K$_{3}$Mg$_{3}$Ti$_{4}$Br$_{18}$Cl$_{3}$ in Imm2
functional: ML-r2SCAN+U+rVV10
ΔH$_{f}$: -1.67 eV/atom

intermetallic VCr$_{5}$Mn$_{6}$ in Cmmm
functional: ML-r2SCAN, quasi-harmonic to first order
mean linear thermal expansion coefficient at 300 K from r2SCAN: 13.8 ppm/K

KTbZnSe3 in Cmcm
functional: ML-r2SCANh
static ε$_{r}$: 11.2

ScCu3Sb2 in Imma, (101) surface
functional: ML-r2SCAN meta-GGA
WF: 4.42 eV

Cs3AgGe3Te2Se9 in R-3c
functional: ML-r2SCAN meta-GGA
compression modulus: 15.8 GPa

non-crystalline Co-Fe-B-Zr (24 at.% Fe, 12 at.% B and 5 at.% Zr, balance Co)
functional: ML-r2SCAN meta-GGA
remark: a learned potential made the glass
formation energy: 0.01 eV/atom

LaAg$_{5}$F$_{8}$ (lanthanum silver fluoride) in I$\bar{4}$m2, O at the F position
functional: an ML model of the study of a defect (r2SCAN, against HSE06's band edges)
remark: further charges may be stable
defect formation energy for a midgap Fermi level, minimized over the allowed atomic chemical potentials: 1.73 eV

Pd(001) on HfO2(−111) (baddeleyite structure)
functional: ML-r2SCAN+rVV10 with HSE06 band edges
Schottky barrier height for electrons: 2.56 eV